Approximate values from a learned model for known or invented materials (not simulated directly)

We ran ML-r²SCAN and r²SCAN+rVV10 on Be3P2 (space group P4_2/nmc) and found that its ε∞ is 9.2.